Zn₂BeSiTe₄ in Pc / ML-r2SCAN+rVV10 / bulk modulus K: 51.0 GPa
K₂Se(110) on InI(001) / ML-r2SCAN+rVV10 with HSE06 band edges / band offset VBM(film) − VBM(substrate): -0.98 eV
intermetallic CaAg₂In₅ in Immm / ML-DFT-r2SCAN / modulus of rigidity: 17.4 GPa
amorphous SiO2/HfO2 with an oxide layer of Ta, at 3.6×10¹⁴ cations/cm² / ML-DFT-r2SCAN (remark: a learned potential made the glass; this method failed a lab check; the HfO2 is largely crystalline) / threshold-voltage change (ΔVTH): -0.220 V
CdTe/CdSe₁₋ₓTeₓ (x = 0.9375) heterostructure, coherently strained to (001)-oriented CdTe / ML-HSE06 with spin–orbit coupling (remark: this method failed a lab check) / band offset VBM(first layer) − VBM(second layer): 0.01 eV
AuAl₂Ge (gold aluminum germanide) in Cmcm / ML-r2SCAN, quasi-harmonic to first order / αV/3 at 300 K (r2SCAN): 13.2 ×10⁻⁶ K⁻¹
intermetallic LaPd₃Zn₂ in P6/mmm / ML-DFT-r2SCAN / bulk modulus K: 123 GPa
Nb₃Pd₂Si (niobium palladium silicide) in Fd3̄m / ML-r2SCAN, from the Fermi surface / average plasma frequency ωp: 1.92 eV
ZnO(101̄0)/V₂Ga₅ interface / ML-r2SCAN with HSE06 band edges (remark: this method failed a lab check) / electron barrier height: -0.11 eV
La₃YSc₁₂Zn₂Ga₆ in P4/mmm / ML-DFT-r2SCAN / modulus of rigidity: 40.3 GPa
graphite/single-layer phosphorene / ML-r2SCAN+rVV10 / unrelaxed work of separation W_sep: 0.34 J/m2
KLi₂P (potassium lithium phosphide) in Fm3̄m, absolute temperature 300 K / ML-DFT-r2SCAN / κ_lat without phonon-isotope scattering: 3.14 W/m·K
a-Al₂O₃-HfO₂-TiO₂ (28.9 mol% TiO₂ and 25.8 mol% Al₂O₃, balance HfO₂) / ML-DFT-r2SCAN (remark: a learned potential made the glass) / static dielectric constant: 16.3
TlAgTe(001) on KHgF₃(110) / ML-r2SCAN+rVV10 with HSE06 band edges / band offset VBM(film) − VBM(substrate): 1.63 eV
V₂B₃(010)/MoP₂(111) stack / ML-r2SCAN+rVV10 (remark: this method failed a lab check) / ideal work of separation: 4.06 J/m2
AlAs0.25P0.75/ZnS on GaAs(110) / ML-HSE06 with spin–orbit coupling (remark: this method failed a lab check) / band offset VBM(first layer) − VBM(second layer): 0.76 eV
AlₓGa₁₋ₓAs (x = 0.4375)/AlAs₁₋ₓPₓ (x = 0.125) heterostructure, coherently strained to (001)-oriented AlAs₀.₀₆₂₅P₀.₉₃₇₅ / ML-HSE06 with spin–orbit coupling (remark: this method failed a lab check) / band offset CBM(second layer) − CBM(first layer): -0.39 eV
TiW7 in Im-3m / ML-DFT-r2SCAN / direction-averaged coefficient of linear thermal expansion (CLTE) at 300 K: 4.6 ×10⁻⁶ K⁻¹
Ga₅As₂N₆ in Fm3̄m, neutral vacant arsenic site (Va_{As}), in the arsenic-rich limit / ML-DFT-r2SCAN / energy of formation: 0.54 eV
bilayer SnPHO3 / ML-r2SCAN+rVV10 (remark: this method failed a lab check) / W_sep: 0.320 J/m2
CaCd₂P₂(0001) on rhombohedral MoS₂(0001), lattice match 2 / ML-r2SCAN+rVV10 with HSE06 band edges / band offset VBM(film) − VBM(substrate): 0.95 eV
Cu₄Te₂Se₃O₃ in Pmma / ML-DFT-HSE06 / estimated electronic band gap: 0.00 eV
MgCrAuTe₆ (magnesium chromium gold telluride) in Pca2₁ / ML-DFT-r2SCAN / modulus of rigidity: 21.2 GPa
RaHfSe₃ (radium hafnium selenide) in Pnma, temperature: 300 / ML-r2SCAN+rVV10 / isotopically pure average lattice thermal conductivity at 300 K (r2SCAN, BTE): 1.29 W/m·K